Machine-learning estimates, not calculations

ML-estimated r2SCAN+rVV10 run on Ca (001) deposited on ZrC (110) (rock salt type) (remark: this method has passed no lab check, and failed one on pairs that react) finished: work of separation = 2.73 J/m²